Rough figures, taken from calculations and perturbed at random

compound, space group, case, theory, remark, result
zinc-blende ZnTe, -, V_Zn-V_Zn pair, approximate HSE06, the host may rearrange around v_Zn–v_Zn(0); v_Zn–v_Zn can rearrange into a lower defect, complex binding energy for total charge 0 1.45 eV
α-Al2O3, -, C_Al-Mg_Al pair, approximate HSE06, -, binding energy with pair and constituents neutral 5.25 eV
zinc-blende GaAs, -, complex of N at a site normally held by As and the In_Ga substitutional defect at nearest-neighbour separation, approximate HSE06, -, "binding energy, neutral complex from neutral partners 0.16 eV"
4H-SiC, -, N_C-S_C pair, approximate HSE06, -, binding energy at E_F = the conduction band's bottom -0.04 eV
HfO2, Pca21, F_O-Zr_Hf complex, approximate HSE06, -, binding energy when E_F lies at mid-gap 0.07 eV
diamond cubic Si, Fd-3m, arsenic atom occupying a silicon site beside an arsenic atom occupying a silicon site, approximate HSE06, -, fixed-charge binding energy (q = +2) -1.07 eV
c-In2O3, -, Al_In-Si_In complex, approximate HSE06, the host may rearrange around Al_In–Si_In(+3), binding energy (positive if they attract) (Fermi level at the host's own trapped hole's level) 0.89 eV
zinc-blende BAs, -, As_B-V_B pair, approximate HSE06, -, binding energy (positive if they attract) (As_B(+2) + v_B(-1) → As_B–v_B(+1)) 1.67 eV